crystal	space group	system	method	work function Φ [eV]
(112)-oriented SbThTe surface	P4/nmm	-	ML-r²SCAN	3.54
(151)-oriented La5Co12Ni9Mo surface	C2/m	-	ML-r2SCAN+rVV10	3.48
(011)-oriented Mg4Zr4B3C3 surface	P1	-	ML-r²SCAN	3.49
ScFe2Ti	Fm-3m	(110) surface	ML-r²SCAN	3.90
(120)-oriented SnRu2Se4 surface	P21	-	ML-r2SCAN+rVV10	4.89
(11-20)-oriented Sc5Y2Ta3Os10 surface	R-3m	-	ML-r²SCAN	4.25
(101)-oriented V5Ge4 surface	Pnma	-	ML-r²SCAN	4.51
AlSn4	P2/c	(011) surface	ML-r²SCAN	4.20
(11-20)-oriented ZrTiWMn3 surface	P63mc	-	ML-r²SCAN	3.95
(31-1)-oriented V4Mo5 surface	C2/m	-	ML-r²SCAN	4.34
(10-1)-oriented KHgAl surface	C2/m	-	ML-r2SCAN+rVV10	2.60
(110)-oriented CaPt4Zn8 surface	I4/mmm	-	ML-r²SCAN	3.86
(101)-oriented SrCu4Ge2 surface	I4/mcm	-	ML-GGA-PBEsol	3.85
Bi3O2Se2	R-3m	(10-14) surface	ML-r2SCAN+rVV10	3.78
BaPd3Al	Imma	(011) surface	ML-r²SCAN	2.81
NaSc3Se4	P63/mmc	(10-13) surface	ML-r2SCAN+rVV10	3.19